At the ML-r²SCAN+rVV10 with HSE06 band edges level, cubic TiC(100) deposited on cubic PbSe(100) (remark: this method failed a lab check) shows an electron injection barrier of 0.1 eV.
At the ML-r²SCAN+rVV10 with HSE06 band edges level, hexagonal C(0001) deposited on orthorhombic Sr₃Sn₂O₇(100) (remark: this method failed a lab check) shows an electron injection barrier of 3.0 eV.
According to ML-r²SCAN+rVV10 with HSE06 band edges, cubic TiW(100) [bcc (100)] deposited on cubic ZnSe(110) (remark: this method failed a lab check) has an electron injection barrier of 0.6 eV.
At the ML-r²SCAN+rVV10 with HSE06 band edges level, hexagonal YSi₂(101̄1) deposited on rhombohedral La₄Ti₃O₁₂(0001) (remark: this method failed a lab check) shows an electron injection barrier of 0.5 eV.
At the ML-r²SCAN+rVV10 with HSE06 band edges level, cubic TaC(100) deposited on tetragonal CuBSe₂(101) (remark: this method failed a lab check) shows an electron injection barrier of 1.6 eV.
At the ML-r²SCAN+rVV10 with HSE06 band edges level, P21/c MoO2(10-1) on Fm-3m BaS(100) (remark: this method failed a lab check) shows an electron injection barrier of 2.3 eV.
According to ML-r²SCAN+rVV10 with HSE06 band edges, rhombohedral Ti₅Al₂C₃(0001) deposited on SrCuGe(100) [Pnma] (remark: this method failed a lab check) has an electron injection barrier of 0.4 eV.
According to ML-r²SCAN+rVV10 with HSE06 band edges, cubic PrMg(110) deposited on orthorhombic Ag₂BaSnS₄(100) (remark: this method failed a lab check; 4f levels left out) has an electron injection barrier of 0.6 eV.